At the ML-r2SCAN level, the Ca-Pd-Pt-Ga compound Ca2PdPt4Ga3 (Amm2) shows a plasma frequency of 3.86 eV. According to ML-r2SCAN, from the Fermi surface, the Ba-Sr-Zn compound Ba2Sr3Zn7 (P-62m) has a mean plasma frequency of 2.99 eV.